These calculated values have been blurred a little, so none is exact.

For Y on Hf's site next to interstitial H in HfZrO4 (Pc, an ordered alloy), we find the approximate DFT-r2SCAN ε(0/2-) − Ev to be 3.43 eV.
The approximate DFT-HSE06 number for the segregation energy E_seg from the InP interior of the copper interstitial at the interface between In0.5Al0.5As and the InP(001) substrate (1.43×10¹⁴ cm⁻²) is 0.0 eV.
Q: What is the approximate r2SCAN+rVV10 with HSE06 band edges valence-band offset (GaSe minus PbI2) for 1L-PbI2/1L-GaSe (remark: this method failed a lab check: barrier for holes)? A: 0.29 eV.
Property: valence-band offset (MoSeTe minus LaOBr); system: 1L-LaOBr/1L-MoSeTe (remark: this method failed a lab check: barrier for holes); approximate r2SCAN+rVV10 with HSE06 band edges value: about 3.06 eV.
The approximate DFT-r2SCAN value of the segregation energy E_seg from the GaAs interior for substitutional Se on the As site at the Al0.5Ga0.5As/GaAs(001) interface (1.56×10¹⁴ cm⁻²) is -0.1 eV.
Estimated metastable ε(4+/3+) − Ev for the As(N)–Be(Ga) center in wurtzite gallium nitride (P6_3mc, No. 186) (remark: As_N–Be_Ga(+4) can rearrange into a lower defect; As_N–Be_Ga(+4) has rearranged away from the named sites; As_N–Be_Ga(+4) may not be converged; As_N–Be_Ga can rearrange into a lower defect) (approximate DFT-r2SCAN): -0.05 eV.
What does approximate DFT-r2SCAN give for the ε(2+/+) − Ev of the As(Si)–O(C) center in 4H-silicon carbide? about 0.91 eV.
Property: binding energy (neutral pair from neutral constituents, energy cost of separating the pair); system: Y on Ti's site next to interstitial H in anatase TiO2 (I41/amd); approximate DFT-HSE06 value: 2.69 eV.
For 1L-Mo0.5W0.5Se2/1L-WTeS, the conduction-band offset (Mo0.5W0.5Se2 minus WTeS) at the approximate r2SCAN+rVV10 with HSE06 band edges level of theory is about 0.7 eV.
